# Learned estimates of DFT results (not calculations)

Crystal	Space group	System	Theory	Remark	Result
Se₀.₄₉Te₀.₃₅Sb₀.₁₆ glass	-	-	ML-r2SCAN+rVV10	a learned potential made the glass	formation energy 0.00 eV/atom
junction between KNb₀.₅Sb₀.₅O₃ and Ba₀.₅Pb₀.₅SnO₃ on GdScO₃(001)	-	-	an ML model of a dielectric-dependent hybrid with spin–orbit coupling	this method failed a lab check	electron barrier from the first layer into the second -0.93 eV
NaYSe2	R-3m	(20-25) surface	ML-r2SCAN+rVV10	-	ionization potential 5.27 eV
NdRhO₃(001) [Pnma]/CdZnTe₂(100) [P4̄m2] [zincblende (110)] interface	-	-	ML-r2SCAN+rVV10 with HSE06 band edges	4f levels left out	valence offset (film less substrate) -0.63 eV
Cu3Au(111) on ZnTiO3(0001) (ilmenite structure)	-	-	ML-r2SCAN+rVV10 with HSE06 band edges	-	electron barrier 2.17 eV
Ge (100)	C2/m, monoclinic	-	ML-DFT (r2SCAN)	-	work function 4.73 eV
MgCrF₆	R3̄, rhombohedral	-	ML-DFT (r2SCAN)	-	electron effective mass 15.4 m_e
C₁₃H₁₆N₂Se	P1̄, triclinic	-	ML-hybrid DFT (HSE06)	-	estimated band gap 3.57 eV
Ag2Ga2Se3Te	C2	Ga on Ag's site	ML-r2SCAN with HSE06 band edges	further charges may be stable	transition level above valence band (+1/0) 1.00 eV
Y₀.₅₄Hf₀.₄₆O₁.₇₃ glass	-	-	ML-DFT (r2SCAN)	a learned potential made the glass	static dielectric constant 19.1
LaTiPt	P4/nmm, tetragonal	V_{La}⁰, La-rich	ML-DFT (r2SCAN)	-	formation energy 2.49 eV
Pa₇O₈ (331)	Fm3̄m, cubic	-	ML-BEEF-vdW, on RPBE's structures	-	adsorption energy of HCOO by BEEF-vdW -3.00 eV